Values estimated by a neural network.

Within ML-DD-RSH-CAM, Sm on Se's site in Li2SnSe3 (Cc) (remark: further charges may be stable; 4f levels left out) is found to have a transition level above valence band (+1/0) of 2.05 eV.
intermetallic CrCu4 (121) (I4/m) was studied in ML-BEEF-vdW, on RPBE's structures, where its adsorption energy of H by BEEF-vdW equals -0.23 eV.
Within ML-r2SCAN with HSE06's shift, glassy In-doped HfO2 (13 cation % In) (remark: a learned potential made the glass; this method failed a lab check) is found to have an estimated Tauc gap of 4.94 eV.
Within ML-r2SCAN+U, Rh4Bi2O9 (rhodium bismuth oxide) (P3c1) is found to have a shear modulus of 56 GPa.
intermetallic MgTiPd2 (110) (P4/mmm) was studied in ML-DFT (r2SCAN), where its work function equals 4.12 eV.
Within ML-DFT (PBEsol), a neutral vacant oxygen site in Pr2Ti3O9 (praseodymium titanium oxide) (Pnma) (oxygen-rich environment) is found to have a formation energy of 4.96 eV.
CsGeReN4 (P212121) was studied in ML-r2SCAN+rVV10, where its shear modulus equals 22.4 GPa.
Within an ML model of a dielectric-dependent hybrid with spin–orbit coupling, LaAl0.75Sc0.25O3/AgTa0.5Nb0.5O3 on SrSnO3(001) (remark: this method failed a lab check) is found to have a hole barrier from the first layer into the second of -0.70 eV.
Within ML-r2SCAN+rVV10, glassy Zr-Y-Hf-Ti-O (cation ratio Zr:Y:Hf:Ti = 52:28:14:6) (remark: a learned potential made the glass) is found to have a density of 5.92 g/cm³.
Within ML-DFT (r2SCAN), Pd7S8 (Immm) is found to have an estimated band gap of 0.00 eV.
Within ML-r2SCAN+rVV10, a neutral vacant fluorine site in SrSb2F12 (P-1) (fluorine-rich environment) is found to have a formation energy of 4.24 eV.
Within ML-r2SCAN with hybrid band edges, amorphous Al2Ti2O7 on InGaSb2 (remark: a learned potential made the glass; this method failed a lab check) is found to have an electron barrier of 1.91 eV.
the ML GaS/ZrSiTe interface was studied in ML-r2SCAN+rVV10 with HSE06 band edges (remark: this method failed a lab check), where its electron barrier equals 1.33 eV.
Zn and Y on each other's sites in Y2ZnTiO6 (R3) (charge: 0) was studied in ML-DFT (r2SCAN), where its energy to exchange two nearby atoms equals 0.89 eV.
Cmcm LaRh(010) on R-3m BaGeF6(11-20) was studied in ML-r2SCAN+rVV10 (remark: this method failed a lab check), where its work of separation equals 0.64 J/m².
Within ML-DFT (r2SCAN), a BiZr gate on ZrO2 (remark: a learned potential made the glass; this method failed a lab check) is found to have an effective work function of 3.72 eV.
Within ML-DFT (r2SCAN), Sc6Tl2Te5P2 (R-3m) is found to have a plasma energy in r2SCAN of 1.97 eV.
In0.8125Al0.1875Sb/In0.9375Ga0.0625Sb on InSb(110) was studied in ML-HSE06 with spin–orbit coupling (remark: this method failed a lab check), where its electron barrier from the first layer into the second equals -0.20 eV.
The (010) surface of NdTa2GaO8 (P2) was studied in ML-DFT (r2SCAN) (remark: 4f levels left out), where its ionization energy equals 7.41 eV.
Within ML-DFT (PBEsol), K2Na3B3 (potassium sodium boride) (P4mm) is found to have a shear modulus of 5.8 GPa.
glassy Ge-Mg-O (cation ratio Ge:Mg = 69:31) was studied in an ML model of a learned potential, where its density equals 3.45 g/cm³.
Within ML-DFT (r2SCAN), VMo3P2 (vanadium molybdenum phosphide) (Immm) is found to have a shear modulus of 112 GPa.
Within ML-DFT (r2SCAN), AlHf2O3 (Pmma) is found to have an estimated band gap of 0.00 eV.
Within ML-DFT (r2SCAN), intermetallic LaRuZn (0001) (P-62m) is found to have a work function of 2.69 eV.